Rough figures, taken from calculations and perturbed at random.

In approximate HSE, the segregation energy (from the interior of Ge) associated with Mg in place of Ge at the interface of GaAs on Ge(110) (1.46×10¹⁴ per cm²) is -0.42 eV.
The transition level above valence band (+2/0) for an O$_\text{i}$-Si$_\text{C}$ pair in 4H-silicon carbide, according to approximate r²SCAN, is 1.25 eV.
Question: For CuAlS$_{2}$(110) on SiC$_{2}$N$_{4}$(110), what is the work of separation in approximate r2SCAN+rVV10? Answer: 0.98 J/m².
When an O$_\text{i}$-F$_\text{O}$ pair in HZO (HfZrO$_{4}$) (Pc, atomically ordered alloy) (remark: the host may rearrange around F_O–O_i(+1); F_O–O_i(-1) has rearranged away from the named sites) is treated with approximate HSE, the transition level above valence band (+1/-1) is 1.9 eV.
Using approximate HSE, we find that the binding energy (positive if they attract) (between neutral defects) for a Sn$_\text{Zn}$-Si$_\text{Zn}$ pair in zinc oxide (ZnO) is 0.19 eV.
Entry for Ar migration by the interstitial mechanism in BN (F-43m, zinc-blende, charge 0): approximate HSE migration barrier (in all three dimensions) = 1.25 eV.
In this work, the conduction offset (film less substrate) for BaSiO$_{3}$(001) deposited on As$_{2}$SO$_{6}$(001) at the approximate r2SCAN+rVV10 with HSE06 band edges level is 0.82 eV.
Modelling Ge in place of Al or Ga at the interface of Al0.25Ga0.75N on GaN(0001) (0.95×10¹⁴ per cm²) with approximate r²SCAN, one finds that the segregation energy (from the interior of GaN) is 0.04 eV.
For a F$_\text{i}$-S$_\text{O}$ pair in baddeleyite-type hafnium oxide (remark: S_O–F_i can rearrange into a lower defect), approximate r²SCAN gives the metastable transition level above valence band (0/-1) as 1.6 eV.
For the electron barrier for I4/mmm MoSi2(001) on P2/c InTaO4(010) (remark: this method failed a lab check: a barrier's change between two metals on one substrate), the approximate r2SCAN+rVV10 with HSE06 band edges value is 1.40 eV.
Within the approximate r²SCAN approximation, the vacancy formation energy for vacancy-mediated Ga diffusion on the Ru sublattice in ruthenium (Ru) takes the value 2.66 eV.
